Properties predicted by machine learning for real and hypothetical materials:

With ML-hybrid DFT (HSE06), we obtain for RbRhSeS [R3m] a predicted E_gap of 1.87 eV.
Calculations on InBe4Rb3CsF15 [P2_1/c, no. 14] with ML-hybrid DFT (HSE06) yield a predicted E_gap of 8.20 eV.
With ML-hybrid DFT (HSE06), we obtain for Ag3YTeP2Se6S [P-31c, no. 163] a predicted E_gap of 1.63 eV.
Calculations on Al2MnPbO6 [Pnma, no. 62] with ML-hybrid DFT (HSE06) yield a predicted E_gap of 2.18 eV.
With ML-HSEsol, we obtain for Ca4SbCl5 [Immm, no. 71] a predicted E_gap of 2.15 eV.
Calculations on Al2Mn6LuSi9 [P6_3/mmc, no. 194] with ML-hybrid DFT (HSE06) yield a predicted E_gap of 0.00 eV.
With ML-hybrid DFT (HSE06), we obtain for LuYK2S4 [P-3m1, no. 164] a predicted E_gap of 3.31 eV.
Calculations on C15H7BrGe3 [P2_1, no. 4] with ML-hybrid DFT (HSE06) yield a predicted E_gap of 2.93 eV.
With ML-hybrid DFT (HSE06), we obtain for Si24H30Cd2N2O10 [P-42m, no. 111] a predicted E_gap of 3.92 eV.
With ML-hybrid DFT (HSE06), we obtain for GaScSrS4 [P2_1/m, no. 11] a predicted E_gap of 2.34 eV.
With ML-hybrid DFT (HSE06), we obtain for Cr16MnH15NO5 [P-1, no. 2] a predicted E_gap of 0.78 eV.
Calculations on Al3ScZn2Se8 [P-4, no. 81] with ML-hybrid DFT (HSE06) yield a predicted E_gap of 2.90 eV.
With ML-hybrid DFT (HSE06), we obtain for C10H18O6Ca [P2_1/c, no. 14] a predicted E_gap of 6.52 eV.
Calculations on SrTe3As4Se4 [P-1, no. 2] with ML-hybrid DFT (HSE06) yield a predicted E_gap of 1.05 eV.
Calculations on NbY5La6Sb5S4 [R3m, no. 160] with ML-hybrid DFT (HSE06) yield a predicted E_gap of 0.00 eV.
Calculations on NaSc6Ge24HfTe32 [R3m, no. 160] with ML-hybrid DFT (HSE06) yield a predicted E_gap of 0.19 eV.
With ML-hybrid DFT (HSE06), we obtain for CaBAsH2O6 [P2, no. 3] a predicted E_gap of 6.39 eV.
Calculations on TiCaBaF7 [P1, no. 1] with ML-hybrid DFT (HSE06) yield a predicted E_gap of 3.42 eV.
With ML-hybrid DFT (HSE06), we obtain for HgZn7Te8 [F-43m] a predicted E_gap of 1.76 eV.
With ML-hybrid DFT (HSE06), we obtain for Fe3YP2 [P-3m1, no. 164] a predicted E_gap of 0.00 eV.
With ML-hybrid DFT (HSE06), we obtain for Ga3Li2Cs2As4 [Pnma, no. 62] a predicted E_gap of 0.25 eV.
With ML-hybrid DFT (HSE06), we obtain for AgNbO3 [C2/m] a predicted E_gap of 3.16 eV.
With ML-DD-r2SCANH with spin-orbit coupling, we obtain for VO2F [Cc, no. 9] a predicted E_gap of 3.72 eV.
With ML-hybrid DFT (HSE06), we obtain for Ru2Ta9Sc3Y6N20 [P-1, no. 2] a predicted E_gap of 0.00 eV.